# Machine-learning estimates for possibly hypothetical materials (not calculations)

Formula	Symmetry	System	Method	Remark	Result
RbPrSe₂(101̄1) [R3̄m] on a Ge₂As₂Se₅(0001) [P3̄m1] substrate	-	-	ML-r2SCAN+rVV10	this method failed a lab check	work of separation 0.2 J m⁻²
P6/mmm TaB2(10-11) on Pnma BaCu2S2(101)	-	-	ML-r2SCAN+rVV10 with HSE06 band edges	this method failed a lab check	n-SBH 1.2 eV
Ba₃Lu₂Mo₃O₂₀Ta₂	C2/c	-	ML-HSE06	-	formation energy per atom -2.8 eV per atom
melt-quenched amorphous Ge₃₆S₃₁In₁₈Te₁₅	-	-	ML-r2SCAN with HSE06's shift	a learned potential made the glass; this method failed a lab check	predicted optical band gap (Tauc) 0.5 eV
InGaAs (In fraction 0.8125)/InAlP (In fraction 0.75) heterojunction, strained to InAs (001)	-	-	ML-HSE06+SOC	this method failed a lab check	conduction-band offset (In₀.₇₅Al₀.₂₅P minus In₀.₈₁₂₅Ga₀.₁₈₇₅As) 0.7 eV
ZnS0.625Te0.375/Si0.75Ge0.25 on ZnSe(110)	-	-	ML-HSE06+SOC	this method failed a lab check	valence-band offset (ZnS₀.₆₂₅Te₀.₃₇₅ minus Si₀.₇₅Ge₀.₂₅) -0.7 eV
Hf₁₅Mg₁₆O₄₈Po	P1̄	-	ML-PBE0	-	predicted bandgap energy 4.9 eV
Y2ZrGa12Pt6	Immm	-	ML-r2SCAN	-	ω_p 3.8 eV
As₂O₃	R3̄c	vacancy-mediated As self-diffusion, ion charge: 3, path: the easiest	ML-HSE06 on a learned potential's paths	-	barrier height for migration 0.9 eV
BaMg₂O₈Sb₂	R3̄	-	ML-r2SCAN+U	without LO-TO splitting	highest phonon wavenumber at q = 0 (without LO–TO splitting) 749 1/cm
C₇H₆AgI₂NS	P2₁/c	carriers: holes	ML-HSE06 with spin-orbit coupling where it matters, averaged at 300 K, over all directions	-	average hole effective mass (HSE06) 2.9 m₀
ErF₄K	I4₁/amd	-	ML-r2SCAN	-	electronic part of the relative permittivity at the r²SCAN level 2.2
Ca2RhPdN	P63mc	-	ML-r2SCAN	-	shear modulus μ 37 GPa
single-layer PbI₂ in contact with Ir(111)	-	-	ML-r2SCAN+rVV10 with HSE06 band edges	this method failed a lab check	n-SBH 0.4 eV
Fm-3m Ac(100) on P3121 BaZnO2(0001), fit 2	-	-	ML-r2SCAN+rVV10	this method failed a lab check	work of separation 2.4 J m⁻²
Ca3PCl3	Pm-3m	-	ML-r2SCAN+rVV10	-	m_h 0.6 m₀